# ML estimates for materials that may not exist (not first-principles results)

AlBe7Ga7P24Si7Sr3 (P-1, #2) | ML-r²SCAN+rVV10 (remark: without LO-TO splitting) | highest-frequency Γ mode without LO–TO splitting 576 cm^-1
Al2ZrRh6 (P6/mmm), Al and Zr on each other's sites, charge: 0 | ML-r²SCAN | energy cost of swapping two nearby atoms 0.7 eV